Estimates, from a fitted model

Parameter used for FeTa3Te6 — ML-estimated heat conductivity: 1.02 W m⁻¹ K⁻¹
Parameter used for Rb3Lu2I6F3 — ML-estimated heat conductivity: 1.54 W m⁻¹ K⁻¹
Parameter used for Ga4SnS4 — ML-estimated heat conductivity: 3.59 W m⁻¹ K⁻¹
Parameter used for NaGaSe2 (space group I-42d) — ML-estimated heat conductivity: 1.40 W m⁻¹ K⁻¹